Machine-learning estimates, not calculations

compound; theory; ideal work of separation (W_sep) [J/m2]
ThIr₅(112̄1) on a Nb₂B₃(010) substrate; ML-estimated r2SCAN+rVV10; 5